Machine-learning estimates, not calculations

Calculations on the Pm(0001)/IrO2(110) interface with surrogate r²SCAN+rVV10 yield a work of separation of 5 J m⁻².
Calculations on the In(101)/ThP(100) interface with surrogate r²SCAN+rVV10 yield a work of separation of 1.2 J m⁻².
Calculations on the MgIn2S4(100)/SrTiO3(100) interface with surrogate r²SCAN+rVV10 yield a work of separation of 0.6 J m⁻².
Calculations on the Ir(110)/ZnCr2O4(100) interface with surrogate r²SCAN+rVV10 (remark: this method failed a lab check: work of separation) yield a work of separation of 2.3 J m⁻².
Calculations on the PtAl(110)/KH(110) interface with surrogate r²SCAN+rVV10 (remark: this method failed a lab check: work of separation) yield a work of separation of 1.1 J m⁻².
With surrogate r²SCAN+rVV10, we obtain for the Ti5Si3(10-10)/Mg2Si(110) interface (remark: this method failed a lab check: work of separation) a work of separation of 2.5 J m⁻².
Calculations on the Mo(100)/Gd2BiO2(103) interface with surrogate r²SCAN+rVV10 yield a work of separation of 2.7 J m⁻².
With surrogate r²SCAN+rVV10, we obtain for Pm-3m RuAl(100) on P42/mnm RuO2(100) a work of separation of 3.7 J m⁻².
With surrogate r²SCAN+rVV10, we obtain for the bcc W(100)/ZnSnO3(11-20) interface (remark: this method failed a lab check: work of separation) a work of separation of 3.8 J m⁻².
Calculations on Ni2B(112) covered by Zr(0001) with surrogate r²SCAN+rVV10 (remark: this method has passed no lab check, and failed one on pairs that react) yield a work of separation of 4.8 J m⁻².
With surrogate r²SCAN+rVV10, we obtain for P63/mmc Zn(0001) on Pm-3n V3Sb(100) a work of separation of 2.7 J m⁻².
Calculations on Fm-3m PtIn2(111) on F-43m GaAs(110) with surrogate r²SCAN+rVV10 (remark: this method failed a lab check: work of separation) yield a work of separation of 0.9 J m⁻².
With surrogate r²SCAN+rVV10, we obtain for the tetragonal ZrO2(101)/Cu3AsS4(010) interface a work of separation of 0.7 J m⁻².
With surrogate r²SCAN+rVV10, we obtain for the WN(10-12)/Cu3TaSe4(100) interface (remark: this method failed a lab check: work of separation) a work of separation of 1.6 J m⁻².
Calculations on the AlNbO4(110)/RbI(110) interface with surrogate r²SCAN+rVV10 yield a work of separation of 0.6 J m⁻².
Calculations on the trigonal SiO2(10-10)/MnTiO3(01-12) interface with surrogate r²SCAN+rVV10 yield a work of separation of 3.7 J m⁻².